Properties predicted by machine learning for possibly hypothetical materials (not simulated directly):

[ML-r2SCAN] Ca3GaP3 [Pnma]: G-modulus = 35.5 GPa
[ML-r2SCAN] Ba2GeHg [Fm-3m, #225], temperature: 300: directionally averaged lattice thermal conductivity κl at room temperature for a monoisotopic composition (Peierls–Boltzmann equation, r2SCAN) = 0.71 W m⁻¹ K⁻¹